Estimates for ideal, clean interfaces

{"compound": "Fm-3m NiSi2(111) on I4/mcm Hf2Si(001)", "method": "surrogate r²SCAN+rVV10", "work of separation [J/m²]": 3.76}
{"compound": "Fm-3m HfC (100) covered by Pnma NiSi (001)", "method": "surrogate r²SCAN+rVV10", "work of separation [J/m²]": 3.11}
{"compound": "Im-3m Ta (100) covered by P63/mcm Y5Ge3 (10-10)", "method": "surrogate r²SCAN+rVV10", "work of separation [J/m²]": 3.06}
{"compound": "Cu(001) on LiNbO3(11−20) (lithium niobate structure)", "method": "surrogate r²SCAN+rVV10", "remark": "this method failed a lab check: a work of adhesion's change between two substrates", "work of separation [J/m²]": 0.91}
{"compound": "I41/amd HfSiO4 (110) covered by P42/mnm ZnF2 (100)", "method": "surrogate r²SCAN+rVV10", "work of separation [J/m²]": 2.06}
{"compound": "P6/mmm LaCu2 (0001) covered by P6/mmm TaB2 (10-11)", "method": "surrogate r²SCAN+rVV10", "work of separation [J/m²]": 2.9}
{"compound": "Sc-terminated ScB2 (11−21)/Tl (0001) interface", "method": "surrogate r²SCAN+rVV10", "remark": "this method has passed no lab check, and failed one on pairs that react", "work of separation [J/m²]": 1.3}
{"compound": "Pmc21 AlGaN2 (100) [wurtzite (11-20)] covered by P63/mcm Ta5N6 (10-10)", "method": "surrogate r²SCAN+rVV10", "remark": "this method failed a lab check: work of separation", "work of separation [J/m²]": 3.22}
{"compound": "HfSiO4 (100)/Al3Sc (111) interface", "method": "surrogate r²SCAN+rVV10", "remark": "this method failed a lab check: a work of adhesion's change between two substrates", "work of separation [J/m²]": 0.98}
{"compound": "RuO2 (100)/Pb (001) interface", "method": "surrogate r²SCAN+rVV10", "remark": "this method has passed no lab check, and failed one on pairs that react", "work of separation [J/m²]": 1.18}
{"compound": "Cmcm InI (010) covered by P63/mmc Ti2GaC (0001)", "method": "surrogate r²SCAN+rVV10", "remark": "this method failed a lab check: work of separation", "work of separation [J/m²]": 1.92}
{"compound": "P63/mmc Zr (10-10) covered by I4/mcm Mo5Si3 (101)", "method": "surrogate r²SCAN+rVV10", "work of separation [J/m²]": 4.4}
{"compound": "P63/mmc Ti3Al (10-10) covered by Immm Ti3B4 (001)", "method": "surrogate r²SCAN+rVV10", "work of separation [J/m²]": 3.28}
{"compound": "Pm-3m HfIr3 (110) covered by P63/mmc Zr2InN (0001)", "method": "surrogate r²SCAN+rVV10", "work of separation [J/m²]": 5.51}
{"compound": "Fm-3m Rb2O (100) covered by Pm-3n Nb3Au (100)", "method": "surrogate r²SCAN+rVV10", "remark": "this method failed a lab check: work of separation", "work of separation [J/m²]": 1.44}
{"compound": "I4/mmm Ba2HfS4(001) on Fm-3m Ar(100)", "method": "surrogate r²SCAN+rVV10", "work of separation [J/m²]": 0.09}
{"compound": "I4/mmm Ca4Bi2O (001) covered by R-3c LaCuO3 (01-12)", "method": "surrogate r²SCAN+rVV10", "remark": "this method failed a lab check: work of separation", "work of separation [J/m²]": 2.56}
{"compound": "P4/mmm TiAlN2 (001) [rock salt (100)] covered by I-4 Ni3P (100)", "method": "surrogate r²SCAN+rVV10", "work of separation [J/m²]": 2.9}
{"compound": "Fm-3m NaBr (100) covered by I-4 Cu2ZnGeTe4 (001)", "method": "surrogate r²SCAN+rVV10", "work of separation [J/m²]": 0.33}
{"compound": "Fd-3m LaRu2 (100) covered by P6/mmm ScB2 (0001)", "method": "surrogate r²SCAN+rVV10", "work of separation [J/m²]": 5.09}
{"compound": "R-3c GaF3 (0001) covered by P42/mnm MoO2 (100)", "method": "surrogate r²SCAN+rVV10", "remark": "this method failed a lab check: work of separation", "work of separation [J/m²]": 1.37}
{"compound": "P6/mmm TaB2 (0001) covered by Pm-3m NbIr3 (111)", "method": "surrogate r²SCAN+rVV10", "work of separation [J/m²]": 5.78}
{"compound": "P4/mmm BaNb4O6(001) on P42/mnm TaO2(100)", "method": "surrogate r²SCAN+rVV10", "work of separation [J/m²]": 1.24}
{"compound": "P4/nmm BiOI(001) on P4/nmm SrTiN2(001)", "method": "surrogate r²SCAN+rVV10", "work of separation [J/m²]": 0.49}